The following values are all machine-learning estimates of the named functional's results, rather than calculations or measurements. Some random noise has been added.

The entry for the antimony-silver pair (Sb_S–Ag_i) in zinc-blende ZnS records the ML-predicted HSE binding energy (positive if they attract) (between neutral defects) as about 3.02 eV.
ML-predicted HSE binding energy (positive if they attract) (between neutral defects) for P on O's site next to interstitial F in HfSiO4 (I41/amd): 2.7 eV.
ML-predicted HSE binding energy (positive if they attract) (between neutral defects) for Sc on Ti's site next to interstitial Pt in rutile TiO2 (P42/mnm): 3.5 eV.
ML-predicted HSE puts the defect-pair binding energy (all species neutral, positive for attraction) for one W atom in place of a host Mo atom next to Na on the Mo sublattice in 1L MoSe<sub>2</sub> at about 0.7 eV.
The ML-predicted HSE prediction for the E_b for neutral pair from neutral constituents (energy cost of separating the pair) of the bismuth–tellurium complex (BiO–TeO) in hexagonal La2O3 (P-3m1, no. 164) is 0.2 eV.
For the pair binding energy (positive if bound) for neutral defects for an aluminum dopant on a gallium site complexed with a palladium dopant on a gallium site (Al(Ga)–Pd(Ga)) in gallium monophosphide, the ML-predicted HSE value is 0.4 eV.
When a Fe interstitial paired with an Al interstitial in zinc-blende cadmium telluride (F-43m, No. 216) is treated with ML-predicted HSE, the binding energy (neutral pair from neutral constituents, positive means attraction) is 2.1 eV.
The ML-predicted HSE data give the pairing energy (isolated defects minus complex) for neutral pair from neutral constituents for a pair made of a Zr atom occupying a W lattice site and a Be atom occupying a W lattice site in 2H-WSe2 as 0.7 eV.
What does ML-predicted HSE give for the binding energy Eb (neutral defects, positive means attraction) of Sb on As's site next to Si on As's site in zinc-blende AlAs (F-43m)? about 0.4 eV.
As for Al at an interstitial site next to Sc at an interstitial site in CuAu-type In0.5Ga0.5As (compositionally ordered alloy), the binding energy E_b (neutral defects, positive means attraction) with ML-predicted HSE comes out at 0.20 eV.
The ML-predicted HSE result for the complex binding energy for neutral pair from neutral constituents (positive = bound) of a vacancy of B next to Ca on B's site in BN (F-43m) is about 2.49 eV.
For Br on As's site next to interstitial Ni in zinc-blende AlAs (F-43m), the ML-predicted HSE pair binding energy (energy released on pairing) for neutral pair from neutral constituents is about 0.11 eV.
ML-predicted HSE | Sr on Si's site next to interstitial Cl in 3C-SiC (F-43m) | binding energy (positive if they attract) (between neutral defects) | about 1.9 eV
For the (Ca_Ge–F_O) defect complex in rutile GeO2 (#136), we find the ML-predicted HSE Eb for neutral defects (> 0 is attractive) to be 4.2 eV.
With the ML-predicted HSE functional, the pair binding energy (> 0 is attractive) for neutral pair from neutral constituents for a tantalum–ruthenium defect pair (Ta(La)–Ru(i)) in A-La2O3 works out to 1.8 eV.
Entry for a carbon–silver defect pair (C_O–Agᵢ) in anatase TiO₂: ML-predicted HSE binding energy Eb (> 0 is attractive) for neutral pair from neutral constituents = 3.0 eV.
